Rough figures, taken from calculations and perturbed at random

[approximate HSE06 hybrid DFT] rutile GeO2 (space group P42/mnm), Al on Ge's site next to F on O's site: pair binding energy (EF at the CBM, positive if bound) = 0.44 eV
[approximate HSE06 hybrid DFT] bixbyite diindium trioxide, N_O–Si_In: (4+/3+) defect level above the top of the valence band = 0.9 eV
[approximate HSE06 hybrid DFT] zinc-blende ZnTe, Cl_Te–Vac_Te (remark: the host may rearrange around Cl_Te–v_Te(-1); the host may rearrange around Cl_Te(-1); v_Te can rearrange into a lower defect): pair binding energy ((Cl_Te-Vac_Te)⁻ formed from Cl_Te⁻ + Vac_Te⁰, positive if bound) = 1.18 eV
[approximate HSE06 hybrid DFT] polar orthorhombic hafnium(IV) oxide (space group Pca2₁), Y_Hf–Zr_Hf: pair binding energy ((Y_Hf-Zr_Hf)⁻ formed from Y_Hf⁻ + Zr_Hf⁰, positive if bound) = -0.02 eV
[approximate r2SCAN meta-GGA] monoclinic aluminum(III) oxide (space group C2/m), silver hopping between interstitial positions, θ-phase, q = +1 (remark: The lowest form's or the saddle's largest moves, in the smaller cell and then in HSE06, add up to over 0.8 Å, so HSE06's value is less sure): energy barrier for migration along [0 1 0] = 0.04 eV
[approximate r2SCAN meta-GGA] hexagonal titanium (space group P6₃/mmc), manganese–vacancy pair moving on the titanium sublattice, hcp: 2D migration barrier in the (0 0 1) plane = 0.83 eV
[approximate r2SCAN meta-GGA] ZnO (space group P63mc), In migration by the interstitial mechanism, wurtzite, charge +3 (remark: r2SCAN's barrier changed by +0.34 eV from the smaller supercell to the larger, so it may not be converged in the cell's size): 2D migration barrier in the (0 0 1) plane = 1.23 eV
[approximate HSE06 hybrid DFT] GaP (space group F-43m), Co migration by the interstitial mechanism, zinc-blende, charge +1, unpaired electrons: 2: Em (3D) = 0.57 eV
[approximate HSE06 hybrid DFT] w-aluminium nitride, Mg_Al–Vac_N: (+/0) defect level above the top of the valence band = 1.5 eV
[approximate HSE06 hybrid DFT] zircon (ZrSiO₄), P_Si–Y_Zr: (0/2-) defect level above the top of the valence band = 5.95 eV
[approximate HSE06 hybrid DFT] rhombohedral yttrium oxide fluoride (space group R3̄m), hafnium hopping between interstitial positions, rhombohedral, q = +2, unpaired electrons: 2 (remark: If the spin changes on the way, to 0 unpaired electrons, the barrier in r2SCAN could be as low as 3.91 eV): 2D migration barrier in the (0 0 1) plane = 3.98 eV
[approximate HSE06 hybrid DFT] cubic gallium monoarsenide (space group F4̄3m), calcium hopping between interstitial positions, zinc-blende, q = +2: Em (3D) = 1.49 eV
[approximate HSE06 hybrid DFT] rock-salt magnesium monoxide, Al_Mg–N_O: (2+/+) defect level above the top of the valence band = 0.38 eV
[approximate r2SCAN meta-GGA] WSe2 (space group P63/mmc), Ti migration by the interstitial mechanism, bulk 2H, charge +2, unpaired electrons: 2 (remark: r2SCAN's barrier changed by -0.13 eV from the smaller supercell to the larger, so it may not be converged in the cell's size): 2D migration barrier in the (0 0 1) plane = 0.93 eV
[approximate HSE06 hybrid DFT] germanium-I, Al_Ge–Sn_Ge: pair binding energy (EF at the CBM, positive if bound) = -0.08 eV
[approximate HSE06 hybrid DFT] 4H-carborundum, As_Si–O_C: pair binding energy ((As_Si-O_C)²⁺ formed from As_Si⁺ + O_C⁺, positive if bound) = 0.39 eV
[approximate HSE06 hybrid DFT] elemental silicon-I, Bi_Si: (+/0) defect level above the top of the valence band = 1.12 eV
[approximate HSE06 hybrid DFT] α-quartz silicon(IV) oxide (space group P3₂21), Al_Si–Al_Si: pair binding energy (neutral defects, positive if bound) = 0.74 eV
[approximate r2SCAN meta-GGA] rhombohedral lanthanum aluminium oxide (space group R3̄c), phosphorus hopping between interstitial positions, rhombohedral, q = -1 (remark: r2SCAN's barrier changed by -0.32 eV from the smaller supercell to the larger, so it may not be converged in the cell's size): Em (3D) = 1.47 eV
[approximate HSE06 hybrid DFT] BN (space group F-43m), vacancy of B next to interstitial H: (0/-) defect level above the top of the valence band = 1.48 eV
[approximate HSE06 hybrid DFT] monoclinic zirconium(IV) oxide (space group P2₁/c), Hf_Zr–La_Zr: pair binding energy ((Hf_Zr-La_Zr)⁰ formed from Hf_Zr⁰ + La_Zr⁰, positive if bound) = 0.16 eV
[approximate r2SCAN meta-GGA] hexagonal trisilicon tetranitride (space group P6₃/m), boron hopping between interstitial positions, β-phase, q = -1: energy barrier for migration along [0 0 1] = 0.83 eV
[approximate HSE06 hybrid DFT] zinc-blende aluminium arsenide, Be_Al–Te_As: pair binding energy (neutral defects, positive if bound) = 2.18 eV
[approximate HSE06 hybrid DFT] rutile tin(IV) oxide, Sb_Sn–Vac_Sn (remark: the host may rearrange around Sb_Sn–v_Sn(0); Sb_Sn–v_Sn can rearrange into a lower defect; v_Sn(0) can rearrange into a lower defect; the host may rearrange around v_Sn(0); v_Sn can rearrange into a lower defect): pair binding energy (EF at midgap, positive if bound) = 0.59 eV
[approximate HSE06 hybrid DFT] monoclinic gallium sesquioxide, Be_Ga–N_O (remark: Be_Ga–N_O(+2) has rearranged away from the named sites; the host may rearrange around Be_Ga–N_O(+2); Be_Ga–N_O(+1) is lower with its parts further apart): (2+/+) defect level above the top of the valence band = 1.46 eV
[approximate HSE06 hybrid DFT] zinc-blende Si₀.₅Ge₀.₅, Sb_Si–Vac_Ge, an ordered alloy (remark: Sb_Si–v_Ge(0) can rearrange into a lower defect; Sb_Si–v_Ge can rearrange into a lower defect; v_Ge(0) can rearrange into a lower defect): pair binding energy (EF at the VBM, positive if bound) = 1.23 eV
[approximate HSE06 hybrid DFT] CuAu-I ordered In₀.₅Ga₀.₅As, Be_Ga–Vac_In, an ordered alloy (remark: Be_Ga–v_In(0) can rearrange into a lower defect; the host may rearrange around Be_Ga–v_In(0); Be_Ga–v_In can rearrange into a lower defect; v_In can rearrange into a lower defect): pair binding energy ((Be_Ga-Vac_In)⁰ formed from Be_Ga⁻ + Vac_In⁰ + h⁺, positive if bound) = 0.84 eV
[approximate HSE06 hybrid DFT] cubic scandium sesquioxide (space group Ia3̄), copper hopping between interstitial positions, bixbyite, q = +1: Em (3D) = 0.38 eV
[approximate r2SCAN meta-GGA] cubic red copper oxide (space group Pn3̄m), arsenic hopping between interstitial positions, cuprite, q = -1 (remark: The lowest form's or the saddle's largest moves, in the smaller cell and then in HSE06, add up to over 0.8 Å, so HSE06's value is less sure): Em (3D) = 0.29 eV
[approximate HSE06 hybrid DFT] sinoite (disilicon dinitride oxide), F_O–F_O: pair binding energy ((F_O-F_O)²⁺ formed from F_O⁺ + F_O⁺, positive if bound) = -0.4 eV
[approximate HSE06 hybrid DFT] sphalerite (zinc monosulfide), Na_Zn–Vac_Zn (remark: the host may rearrange around Na_Zn–v_Zn(0); Na_Zn–v_Zn can rearrange into a lower defect; the host may rearrange around v_Zn(+1)): pair binding energy ((Na_Zn-Vac_Zn)⁰ formed from Na_Zn⁻ + Vac_Zn⁺, positive if bound) = 1.07 eV
[approximate HSE06 hybrid DFT] wurtzite gallium mononitride, Sc_Ga–Liᵢ: pair binding energy (neutral defects, positive if bound) = 0.05 eV